Estimated by a model fitted to DFT

According to surrogate r2SCAN+rVV10, the LiOH (001)/BaWO4 (001) interface has an interface separation energy of 0.34 J/m^2.
According to surrogate r2SCAN+rVV10, the MgTe2 (100)/K2PtCl6 (100) interface has an interface separation energy of 0.25 J/m^2.
According to surrogate r2SCAN+rVV10, the Fe4N (100)/TiRe (111) interface has an interface separation energy of 5.37 J/m^2.
According to surrogate r2SCAN+rVV10, the NdSe (100)/Rb2P3 (001) interface (remark: this method failed a lab check: work of separation) has an interface separation energy of 0.29 J/m^2.
According to surrogate r2SCAN+rVV10, the ScAl3 (110)/LiI (110) interface (remark: this method failed a lab check: work of separation) has an interface separation energy of 0.85 J/m^2.
According to surrogate r2SCAN+rVV10, the HfTe3 (001)/MgAg (110) interface has an interface separation energy of 0.9 J/m^2.
According to surrogate r2SCAN+rVV10, a Sb (0001)/LaAlO3 (10−14) (rhombohedral perovskite type) stack (remark: this method failed a lab check: a work of adhesion's change between two substrates) has a work of interfacial separation per unit area of 0.4 J/m^2.
According to surrogate r2SCAN+rVV10, the Zr2Se (010)/Cu2SnTe3 (010) interface has an interface separation energy of 2.06 J/m^2.